According to ML-r2SCAN meta-GGA, Mg3Ni2AuRh3 [P-62m] has a ħω_p of 3.88 eV.
According to ML-r2SCAN+rVV10 with HSE06 band edges, the single-layer BiOI/PdBi2 interface (remark: this method failed a lab check) has a Schottky barrier Φ_n of -0.48 eV.